Task: estimate the ML-r2SCAN shifted to the HSE06 gap result for Mg2HgO3 [Cc, no. 9].
Answer: n(589 nm) 2.13

Q: What does ML-r2SCAN with HSE06 band edges give for a N_O center in TmMoO4F [C2/m, no. 12] (in the growth environment that most promotes this defect) (remark: further charges may be stable)?
A: The formation energy E_f of the defect with charge +2 for a Fermi level at the top of the valence band is 0.48 eV.

Q: What does ML-r2SCAN+U give for Ba5Mn9Ni5O26 [R-3m, no. 166]?
A: The band-gap shift per unit pressure is -4 meV/GPa.

Q: What does ML-r2SCAN+rVV10 and r2SCAN give for CsHgS4 [P212121]?
A: The frequency of the strongest IR mode is 283 cm^-1.